Rough figures, taken from calculations and perturbed at random

Calculations on a carbon–fluorine defect pair (C_O–F_O) in m-HfO2 with approximate HSE06 yield a transition level above valence band (+2/-1) of 2.89 eV.
With approximate HSE06, we obtain for Hf on Al's site next to a vacancy of O in θ-Al2O3 (C2/m) a transition level above valence band (+1/0) of 4.22 eV.